Machine-learning estimates, not calculations

Calculations on Mn migration by the interstitial mechanism in SiC (F-43m) (3C, charge +3) with surrogate DFT-r2SCAN yield a migration barrier of 3.23 eV.